Machine-learning estimates, not calculations

surrogate r2SCAN+rVV10 run on monoclinic ZnV2O6(10-1) with a rhombohedral Al4C3(0001) overlayer finished: work of separation = 1.02 J/m²
surrogate r2SCAN+rVV10 run on cubic LaPt2(111) with a cubic ScPt3(100) overlayer finished: work of separation = 3.77 J/m²
surrogate r2SCAN+rVV10 run on cubic SiC2N4(100) with a cubic LaMg(110) overlayer (remark: this method failed a lab check: work of separation) finished: work of separation = 2.22 J/m²
surrogate r2SCAN+rVV10 run on tetragonal CuInTe2(001) with a cubic BaS(100) overlayer finished: work of separation = 0.4 J/m²
surrogate r2SCAN+rVV10 run on I4/mcm W5Si3(110) on Im-3m Ta(110) finished: work of separation = 5.01 J/m²
surrogate r2SCAN+rVV10 run on R-3c Ti2O3(11-20) on P63/mmc NbSe2(0001) finished: work of separation = 0.8 J/m²
surrogate r2SCAN+rVV10 run on cubic Gd2O3(110) with a cubic LaMg(110) overlayer (remark: this method failed a lab check: work of separation) finished: work of separation = 2.1 J/m²
surrogate r2SCAN+rVV10 run on hexagonal NbSi2(0001) with a cubic PrHg(111) overlayer finished: work of separation = 2.33 J/m²
surrogate r2SCAN+rVV10 run on rhombohedral Ca2AsI(0001) with a hexagonal WC(11-20) overlayer (remark: this method failed a lab check: work of separation) finished: work of separation = 0.43 J/m²
surrogate r2SCAN+rVV10 run on orthorhombic Si2N2O(010) with a cubic Cu(111) overlayer (remark: this method failed a lab check: work of separation) finished: work of separation = 1.72 J/m²
surrogate r2SCAN+rVV10 run on hexagonal VP(10-10) with a cubic Cu(110) overlayer finished: work of separation = 2.49 J/m²
surrogate r2SCAN+rVV10 run on rhombohedral Ba3As2O8(0001) with a cubic GaAs(110) overlayer finished: work of separation = 0.33 J/m²